Estimated by a model fitted to DFT

- 4H-SiC in P63mc, C on Si's site next to interstitial K: estimated hybrid DFT (HSE06) association energy (n-type limit, E_F = E_c, energy cost of separating the pair) 0.81 eV
- rhombohedral Al2O3 in R-3c, antimony diffusing interstitially, corundum, singly positive: surrogate DFT (r2SCAN) migration barrier 2.12 eV
- Si in Fd-3m, Pd migration by the vacancy mechanism, diamond-cubic, on Si's site, paired with a vacancy of Si, charge 0: ML-estimated DFT (r2SCAN) migration barrier 1.21 eV
- m-ZrO2, rhenium incorporated on the zirconium sublattice paired with arsenic incorporated on the oxygen sublattice: ML-predicted hybrid DFT (HSE06) association energy (As_O^5+ + Re_Zr^3+ ⇌ (As_O–Re_Zr)^8+, energy cost of separating the pair) -1.96 eV
- monoclinic HfO2 in P2_1/c, phosphorus incorporated on the hafnium sublattice paired with fluorine incorporated on the oxygen sublattice: surrogate hybrid DFT (HSE06) (remark: shallow levels aren't counted) ε(2+/0) − E_v 3.87 eV
- Ge, substitutional tellurium atom paired with a substitutional bismuth atom: ML-predicted hybrid DFT (HSE06) association energy (Bi_Ge^1+ + Te_Ge^2+ + 2 e⁻ ⇌ (Bi_Ge–Te_Ge)^1+, energy cost of separating the pair) 0.33 eV
- GaN, interstitial sodium paired with cadmium incorporated on the gallium sublattice: surrogate hybrid DFT (HSE06) (remark: shallow levels aren't counted) ε(1+/0) − E_v 0.04 eV
- cubic Sc2O3 in Ia-3, rhenium incorporated on the scandium sublattice paired with arsenic incorporated on the scandium sublattice: estimated hybrid DFT (HSE06) association energy (As_Sc^2- + Re_Sc^1+ ⇌ (As_Sc–Re_Sc)^1-, energy cost of separating the pair) 1.42 eV